formula, theory, work of adhesion W_adh for rigid separation [J/m2]
monolayer ZrNCl on Rh(111), ML-r²SCAN+rVV10, 0.45